At the ML-r2SCAN level, tetragonal GaSr6Ge in P4/mmm shows a N(E_F) of 0.535 per eV per atom.
At the ML-r2SCAN+U level, trigonal FeAlSi2Sb2O12 in P-31c shows a Curie–Weiss temperature of -19 K.
At the ML-r2SCAN level, tetragonal PtCoPrSi2 in I-4m2 shows an ε_2 at 3 eV excluding the intraband (Drude) term of 11.7.
According to ML-r2SCAN, the point defect Vac_Cr^0 in tetragonal MoCr3 in P4/mmm (Cr-rich limit) has an unrelaxed defect formation energy of 2.76 eV.
At the ML-r2SCAN+rVV10 level, trigonal BiZnBa2P in P3m1 shows a Debye temperature of 190 K.
According to ML-r2SCAN, tetragonal SnPt7Ca2 in P-4m2 has a product of resistivity and electron mean free path along the least favourable axis of 23.4 ×10⁻¹⁶ Ω m².
According to ML-r2SCAN, hexagonal O3Ag2Ge in P-6m2 has a resistivity–mean free path product along the best axis of 233 ×10⁻¹⁶ Ω m².
At the ML-r2SCAN level, hexagonal PdGe in P-6m2 shows a magnetic moment per atom of 0.000 μ_B/atom.